Task: estimate the ML-DFT (r2SCAN) result for Ba5Nb2Sm9Zn38 [Pmmm].
Answer: plasma frequency 2.36 eV